ML estimates (not calculations)

When a neutral C vacancy (V_{C}) in monoclinic uranium yttrium carbide UY2C3 [C2/m] is calculated with ML-r2SCAN meta-GGA, the total magnetic moment change ΔM upon vacancy formation is 1.025 μ_B.
We ran ML-r²SCAN+rVV10 on a neutral Bi vacancy (V_{Bi}) in monoclinic lanthanum bismuth germanide La3Bi4Ge4 [P2/m] and found that its total magnetic moment change ΔM upon vacancy formation is -0.001 μ_B.
When a neutral N vacancy (V_{N}) in monoclinic cerium magnesium zirconium nitride Ce2MgZr5N10 [Cm] is calculated with ML-r2SCAN meta-GGA, the total magnetic moment change ΔM upon vacancy formation is 0.017 μ_B.
When a neutral N vacancy in AlZr3CN3 [Pm-3m] is calculated with ML-r2SCAN meta-GGA, the total magnetic moment change ΔM upon vacancy formation is -0.002 μ_B.
We ran ML-r2SCAN meta-GGA on a neutral O vacancy (V_{O}) in orthorhombic cesium thulium zinc oxide CsTmZnO3 [Cmcm] (remark: 4f moments left out) and found that its total magnetic moment change ΔM upon vacancy formation is 0.000 μ_B.
We ran ML-r²SCAN+rVV10 on a neutral Ge vacancy (V_{Ge}) in tetragonal Ga2 Ge1 Te1 [I-42d] and found that its total magnetic moment change ΔM upon vacancy formation is -0.003 μ_B.
When a neutral O vacancy in Zr3SnO8 [Ia-3] is calculated with ML-r2SCAN meta-GGA, the total magnetic moment change ΔM upon vacancy formation is -0.003 μ_B.
We ran ML-r2SCAN meta-GGA on a neutral Se vacancy (V_{Se}) in orthorhombic B1 Nb4 Se6 Tl1 [Cmc21] and found that its total magnetic moment change ΔM upon vacancy formation is -0.001 μ_B.
When a neutral C vacancy in Ir3CoC4 [C2/m] is calculated with ML-r2SCAN meta-GGA, the total magnetic moment change ΔM upon vacancy formation is 0.005 μ_B.
We ran ML-r2SCAN meta-GGA on a neutral As vacancy (V_{As}) in orthorhombic As3 B5 Ba1 C2 [Cmcm] and found that its total magnetic moment change ΔM upon vacancy formation is 0.337 μ_B.
When a neutral Rh vacancy in RhCuAl2 [Fm-3m] is calculated with ML-r²SCAN+rVV10, the total magnetic moment change ΔM upon vacancy formation is -0.002 μ_B.
When a neutral O vacancy in Ag3W4O14 [R-3m] is calculated with ML-r2SCAN meta-GGA, the total magnetic moment change ΔM upon vacancy formation is -0.112 μ_B.
We ran ML-r2SCAN meta-GGA on a neutral O vacancy in VW4O12 [Fmm2] and found that its total magnetic moment change ΔM upon vacancy formation is 0.020 μ_B.
When a neutral S vacancy (V_{S}) in orthorhombic cesium praseodymium lithium sulfide CsPr2Li3S5 [Cmcm] is calculated with ML-r²SCAN+rVV10 (remark: 4f moments left out), the total magnetic moment change ΔM upon vacancy formation is 0.005 μ_B.
When a neutral O vacancy (V_{O}) in monoclinic copper mercury oxide CuHgO2 [C2] is calculated with ML-r2SCAN meta-GGA, the total magnetic moment change ΔM upon vacancy formation is 0.004 μ_B.
We ran ML-r²SCAN+rVV10 on a neutral Ag vacancy (V_{Ag}) in hexagonal Ag1 As1 Ba2 Se1 [P63/mmc] and found that its total magnetic moment change ΔM upon vacancy formation is 0.005 μ_B.